Values estimated by a neural network for known or invented materials

ML-r2SCAN+rVV10 shifted to the HSE06 gap run on CaI4Sn [C2/m] finished: estimated onset above band gap = 0.26 eV
ML-r2SCAN+rVV10 shifted to the HSE06 gap run on C12H38As4Br2O6 [P-1] finished: estimated onset above band gap = 0.09 eV
ML-r2SCAN shifted to the HSE06 gap run on Ba6Ga2MgO22Ti [I41/amd] finished: estimated onset above band gap = 0.27 eV
ML-r2SCAN+rVV10 shifted to the HSE06 gap run on Ca6Bi2AlN [P21/c] finished: estimated onset above band gap = 0.19 eV
ML-r2SCAN shifted to the HSE06 gap run on SrCrThN4 [P21/m] finished: estimated onset above band gap = 0.17 eV
ML-r2SCAN shifted to the HSE06 gap run on GaSi3Ni4O11 [C2/m] finished: estimated onset above band gap = 0.13 eV
ML-r2SCAN shifted to the HSE06 gap run on HScSe [P3m1] finished: estimated onset above band gap = 0.52 eV
ML-r2SCAN+rVV10 shifted to the HSE06 gap run on Cs3Fr3Te8V2 [P-1] finished: estimated onset above band gap = 0.07 eV